Learned estimates of DFT results for possibly hypothetical materials

formula; symmetry; case; functional; result
Ra2Ti4O9F2; C2/m; at 300 K; ML-r2SCAN; κ_L (isotopically pure) 3.05 W/m·K
SrAl2O4; Ama2; at 300 K; ML-r2SCAN; κ_L (isotopically pure) 2.24 W/m·K
Ra4O3F2; C2/m; at 300 K; ML-r2SCAN; κ_L (isotopically pure) 1.75 W/m·K
HfPaFeBiO7; P4_2nm; at 300 K; ML-r2SCAN+U; κ_L (isotopically pure) 3.18 W/m·K
Sc4ZnH2Se6O10; P2_1/c; at 300 K; ML-r2SCAN; κ_L (isotopically pure) 1.75 W/m·K
Ru2Si3; Pbcn; -; ML-r2SCAN; κ_L (avg., isotopically pure, 300 K, r2SCAN-BTE) 5.6 W/m·K
ZnPdF6; R-3; at 300 K; ML-r2SCAN; κ_L (isotopically pure) 7.5 W/m·K
PbLaBiO6; P312; at 300 K; ML-r2SCAN; κ_L (isotopically pure) 5.0 W/m·K
PtGa2V2Te7; I4; at 300 K; ML-r2SCAN; κ_L (isotopically pure) 4.5 W/m·K
cubic antiperovskite Li3OI; -; -; ML-r2SCAN; κ_L (avg., isotopically pure, 300 K, r2SCAN-BTE) 4.1 W/m·K
Zn2GeS4; Pnma; -; ML-r2SCAN; κ_L (avg., isotopically pure, 300 K, r2SCAN-BTE) 8.0 W/m·K
W3Te2Se4; P-6m2; at 300 K; ML-r2SCAN+rVV10; κ_L (isotopically pure) 30.5 W/m·K
Cs2NaYF6; Fm-3m; at 300 K; ML-r2SCAN; κ_L (isotopically pure) 1.25 W/m·K
B; R-3m; -; ML-r2SCAN+rVV10; κ_L (avg., isotopically pure, 300 K, r2SCAN-BTE) 139 W/m·K
ZnInON; P3m1; temperature: 300; ML-r2SCAN; κ_L (avg., isotopically pure, 300 K, r2SCAN-BTE) 27.5 W/m·K
Pb2HfO6; P4_2/mnm; at 300 K; ML-r2SCAN; κ_L (isotopically pure) 11.4 W/m·K